| formula | space group | system | theory | remark | E(0/1-) - E_VBM [eV] |
|---|---|---|---|---|---|
| monoclinic ordered BeGeAs0.5P1.5 | C2, #5 | Si on the P site (SiP) | ML-HSE | further charges may be stable | 0.2 |